# Approximate values from a learned model

orthorhombic La2Cr5As2Au (Cmcm, no. 63) by ML-r2SCAN+rVV10 → estimated band-gap energy 0.00 eV
monoclinic Ga4TiO8 (C2/m, no. 12), oxygen-site chlorine, defect formation energy minimized over growth conditions by ML-r2SCAN with HSE06 band edges (remark: further charges may be stable) → energy of defect formation with the Fermi level at the gap centre -0.24 eV
monolayer BiOBr on Ti2CCl2 by ML-r2SCAN+rVV10 with HSE06 band edges (remark: this method failed a lab check) → electron barrier height -0.09 eV
tetragonal Hf6MoPt (I4/mmm, no. 139) by ML-DFT (r2SCAN) → ΔE_f -0.30 eV per atom